{"formula": "InYTe3", "sg": "Cmcm, orthorhombic", "xc": "ML-DFT-r2SCAN", "reflectance at 633 nm [%]": 37.0}
{"formula": "SrPt5Si2", "sg": "Immm, orthorhombic", "xc": "ML-DFT-r2SCAN", "reflectance at 633 nm [%]": 56.8}
{"formula": "TaMo2", "sg": "Fmmm, orthorhombic", "xc": "ML-DFT-r2SCAN", "reflectance at 633 nm [%]": 59.5}
{"formula": "ScNi3Cu2", "sg": "P6/mmm", "xc": "ML-DFT-r2SCAN", "reflectance at 633 nm [%]": 65.4}
{"formula": "NbAu", "sg": "Pmmn, orthorhombic", "xc": "ML-DFT-r2SCAN", "reflectance at 633 nm [%]": 57.7}
{"formula": "Cu3PtC", "sg": "C2/c", "xc": "ML-DFT-r2SCAN", "reflectance at 633 nm [%]": 55.2}
{"formula": "Ca5BiH2Pd9", "sg": "P3m1", "xc": "ML-DFT-r2SCAN", "reflectance at 633 nm [%]": 52.0}
{"formula": "LiIn2GeAs", "sg": "R3m, rhombohedral", "xc": "ML-r²SCAN+rVV10", "reflectance at 633 nm [%]": 41.7}